In place of calculations or measurements, all entries below give a machine-learned model's estimate of what the named method would yield. Some random noise has been added.

In surrogate r2SCAN, the dopant segregation energy (positive if the dopant prefers the semiconductor interior to every interface site) associated with the N_Ge substitutional defect in the interfacial region of Ca5Si3/Ge(111) (remark: an idealized interface) is -1.3 eV.
We consider an interface between La5Si3 and Si(001) containing Zn on a host lattice site (remark: an idealized interface), for which the surrogate r2SCAN segregation energy (dopant energy at the best interface site minus that inside the semiconductor) is -1.70 eV.
We consider an interface between amorphous SiO2 and Ge(001) containing the Al-on-Ge substitution (remark: an idealized interface; a learned potential made the glass), for which the surrogate r2SCAN interface segregation energy is about -2.3 eV.
The surrogate r2SCAN result for the segregation energy (dopant energy at the best interface site minus that inside the semiconductor) of the Cr_i defect sitting between the amorphous Ca0.8Ge0.2O1.2 film and the SiGe(001) surface (remark: an idealized interface; a learned potential made the glass) is -2.0 eV.
Here the segregation energy (best interface site versus semiconductor bulk, negative values favour pile-up) for an extra Zr atom between lattice sites at the interface of SiGe(110) with an overlayer of TiPt8 (relaxed from COD 1522696) (remark: an idealized interface) is given by surrogate r2SCAN as -3.7 eV.
